Calculated results with some random noise added

Calculations on diffusion of interstitial silicon in ordered ferroelectric Hf0.5Zr0.5O2 (Pc) (charge state +4) with approximate hybrid DFT (HSE06) yield a migration barrier along [1 0 0] of 1.98 eV. With approximate hybrid DFT (HSE06), we obtain for the Li_i–S_O pair in monoclinic hafnium oxide (remark: a level of S_O–Li_i may be missing) an E_bind ((S_O–Li_i)^3+ from S_O^2+ + Li_i^+, energy cost of separating the pair) of -0.04 eV. With approximate hybrid DFT (HSE06), we obtain for the Se_Si–Sb_Si pair in silicon a transition level ε(+/0) measured down from the CBM of 0.23 eV. With approximate DFT (r2SCAN), we obtain for aluminum-vacancy-assisted migration of aluminum-site lanthanum in aluminum nitride (charge state -3) a migration energy in the (0 0 1) plane of 3.5 eV.